Predictions of a model fitted to DFT for known or invented materials (not calculations):

| Compound | Space group | Method | Remark | Result |
|---|---|---|---|---|
| cubic NbN(100) grown on β-TeO₃(01-12) | - | ML-r²SCAN+rVV10 | this method failed a lab check | interface separation energy 4.67 J/m2 |
| CoTcO4Cl | P-1 | ML-HSE06 | - | estimated bandgap energy 2.69 eV |
| CaMgCu2Al2 | P-3m1 | ML-r2SCAN | - | estimated bandgap energy 0.00 eV |
| amorphous 75SiO₂–19SrO–6TiO₂ (mol%) | - | ML-HSE06 | a learned potential made the glass | estimated bandgap energy with band tails included 4.74 eV |
| β-Mg₂Si(110)/cubic BaSnO₃(110) heterojunction, fit 2 | - | ML-r²SCAN+rVV10 with HSE06 band edges | - | valence band offset of Mg₂Si with respect to BaSnO₃ 3.14 eV |
| Ce₅Co₂O₁₂ | C2/m, monoclinic | ML-HSE06 | - | estimated bandgap energy 2.39 eV |
| cubic LaZn(110) grown on L21 Co₂MnSn(111) | - | ML-r²SCAN+rVV10 | this method failed a lab check | interface separation energy 3.42 J/m2 |
| SrY₂O₂ | I4/mmm, tetragonal | ML-r2SCAN | - | formation enthalpy -2.50 eV atom⁻¹ |